Estimates, from a fitted model

Columns: ML-estimated direct band gap [eV]; ML-estimated coefficient of thermal expansion [ppm/K]; ML-estimated forbidden gap [eV]
Cr₂O₄Tm 3.1, 7.6, 2.53
MoRe₀.₀₀₁S₁.₉₉₉ 1.9, 7.7, 1.83
rhombohedral Ge₁.₀₁Se₀.₂Te₀.₈ (space group R3m) 0.31, 15.3, 0.63
P₀.₁₂As₁.₈₈Pb₈O₁₃ 3.5, 18.3, 3.05
rhombohedral Al₂Cd₂S₅ (space group R3m) 2.9, 10.0, 3.37
CuSe₃SrTb 2.2, 14.7, 2.01
BS₃Y 3.0, 10.8, 2.90
CdSm2O6 4.7, 10.9, 3.84
Li3SI 4.7, 32.4, 4.38
Ga₁.₇₉Fe₀.₂₁O₃ 4.1, 7.3, 3.71
Cl₁₁Hf₅N₃ 4.1, 15.7, 3.66
Ge₃H₉N 4.9, 25.7, 4.77
Ga₁.₉₂Fe₀.₀₈O₃ 4.4, 6.7, 4.28
AlBeBiTe 1.6, 7.1, 1.35
CuCo₀.₉₈Pd₀.₀₂O₂ 2.2, 7.1, 1.67
Au₂Eu₃Se₈Sn₂ 1.7, 12.4, 1.51
Ag₂GeSe₄Zn 1.5, 6.5, 1.61
Ca₃Cr₃La₃N₁₁ 1.7, 10.4, 1.26
monoclinic IrSe₃Si₃ (space group Cm) 1.6, 8.5, 1.49
Cs₂AgBiBr₃.₃₁I₂.₆₉ 2.3, 25.8, 2.10
BaO₃Sm 4.6, 10.7, 4.36
Pb₂Sb₂Sr 0.14, 16.7, 0.15
Li₉SbTe₆ 1.6, 26.5, 1.31
Cs2TlBi(FBr2)2 2.9, 28.0, 2.40